A fitted model's guesses for known or invented materials (not simulated directly).

Sc2OSeF2 in P63/m by ML-r2SCAN shifted to the HSE06 gap => n(E ⊥ c) at 589 nm 2.26
AlGa4Mn in C2/m, #12 by ML-r²SCAN => reflectance at the dip 64.0 %
BaCaMgSb2 in Cmc21 by ML-r2SCAN+rVV10 => phonon free energy at 200 K -8.2 meV atom⁻¹
alpha-Cr2BaO7 by ML-r2SCAN shifted to the HSE06 gap => direct absorption onset at α = 10 μm⁻¹ 4.29 eV
CuMgPdF6 in P42nm by ML-r2SCAN+U shifted to the HSE06 gap => maximum theoretical PV efficiency for a 0.5-micrometer-thick absorber (direct absorption only) 0.6 %
CaBe(PO4)F in P21/c by ML-r²SCAN => density of states effective mass for electrons 0.55 m_0
Rb2Na14Zr3O14 in Immm by ML-r²SCAN => highest polar longitudinal optical phonon frequency 666 cm^-1
Al3InSb4 in P-43m, #215 by ML-HSEsol, of the electrons alone, at long wavelengths => optical birefringence 0.000
Sc3Ta2Te6Rh6 in P-6, #174 by ML-r²SCAN => minimum plasma frequency 0.84 eV
Si3Sb2O9 in P63/m by ML-r2SCAN+rVV10 and r2SCAN => electron Fröhlich coupling constant 3.25
BiSc2As in P4/nmm, #129 by ML-r2SCAN+rVV10 => elastic modulus c11 127 GPa
WMoFe2VTaO12 in C222, #21 by ML-r2SCAN+U => magnetic transition temperature (MFA) 334 K